Compound; Space group; Case; Functional; Remark; Result
SrTeNbGe5; C2/c, no. 15; -; ML-r2SCAN; -; bulk elastic modulus 63 GPa
KLi4NbO5; P-1, no. 2; Ta-for-Nb substitution; ML-r²SCAN with HSE06 band edges; further charges may be stable; transition level ε(+/0) measured from the VBM 1.11 eV
LiAgP6S12; C2/c, no. 15; -; ML-r²SCAN+D4; -; shear elastic modulus 10.0 GPa
Rb4Ga3Si3O12F; P21/c; at 300 K; ML-r2SCAN; -; lattice contribution to thermal conductivity in the isotopically pure limit 1.16 W/(m K)
B0.72Zr0.19Si0.09O1.255N0.257 glass; -; -; ML-r²SCAN+rVV10; a learned potential made the glass; formation energy -2.46 eV atom⁻¹
LaMoN3; R3c, no. 161; Mo antisite on the La site; ML-r²SCAN with HSE06 band edges; further charges may be stable; transition level ε(+/0) measured from the VBM 1.67 eV
Li2NaInSb2; Cmce, no. 64; -; ML-r²SCAN+rVV10, quasi-harmonic to first order; -; mean linear thermal expansion coefficient at 300 K from r2SCAN 22.5 ppm/°C
Sc4Te2Se5; Fdd2, no. 43; -; ML-r2SCAN; -; total (electronic + ionic) dielectric constant 25.3
crystalline Zr3HfC4 gate on a-SiO2; -; -; ML-r2SCAN; "a learned potential made the glass; this method failed a lab check"; EWF 4.26 eV
amorphous Si36Al35La29 oxide; -; -; ML-r2SCAN; a learned potential made the glass; formation energy -3.26 eV atom⁻¹
K3AuO2; P41212; K migration by the vacancy mechanism, charge: 3, path: the easiest; ML-HSE06 on a learned potential's paths; -; migration barrier 0.34 eV
ScGa on H-terminated diamond(001); -; -; ML-r²SCAN with HSE06 band edges; this method failed a lab check; φBn 4.43 eV
(10-1)-oriented LaTa3O9 surface; P21/m, no. 11; from the bulk band edges; ML-r2SCAN; -; IP 6.49 eV
Ba2NiO3; Immm, no. 71; at 300 K; ML-r2SCAN; -; lattice contribution to thermal conductivity in the isotopically pure limit 5.2 W/(m K)
BiMgTaO6; P-421m; (110) surface; ML-r2SCAN; -; surface formation energy 1.03 J/m2
Li19Be4PO16; Pnnm, no. 58; -; ML-r2SCAN; -; hole effective mass 5.3 m₀
81ZrO2-19GeO2 glass (mol%); -; -; ML-r2SCAN; a learned potential made the glass; static relative permittivity 20.1
largely disordered PbTi gate on a-ZrO2; -; -; ML-r2SCAN; a learned potential made the glass; rigid work of separation 1.92 J/m2
Ca2TiMoO6; P21/c, no. 14; -; ML-r²SCAN+U; -; bulk elastic modulus 187 GPa
stack of two FeB2N2Se2 monolayers; -; -; ML-r²SCAN+rVV10; this method failed a lab check; energy per unit area required to separate the layers 0.323 J/m2
(010)-oriented Fe5Co9NiSi5 surface; Pmn21, no. 31; -; ML-RPBE; -; adsorption energy of atomic nitrogen at the GGA-RPBE level -0.35 eV
CuAg2HgSBr3; Pmma, no. 51; -; ML-r²SCAN+rVV10; -; hole effective mass 1.87 m₀
Ta0.78Ba0.22O0.611N1.04 glass; -; -; ML-r²SCAN+rVV10; a learned potential made the glass; mass density (ρ) 8.15 g/cm3
amorphous Ge86Sr10Sc4 oxide; -; -; ML-r2SCAN; a learned potential made the glass; formation energy -2.24 eV atom⁻¹